# A fitted model's guesses for known or invented materials

1. Fe2Mo3W3O20 (space group Amm2, no. 38): ML-DFT-r2SCAN bulk modulus 86 GPa
2. Zr6Ta7Ti8Ga9Cu7 (space group I-4m2, no. 119): ML-DFT-r2SCAN bulk modulus 145 GPa
3. Sc2SnS (space group C2/c, no. 15): ML-r2SCAN+rVV10 bulk modulus 80 GPa
4. HoSc3Se (space group Cmcm, no. 63): ML-DFT-r2SCAN bulk modulus 65 GPa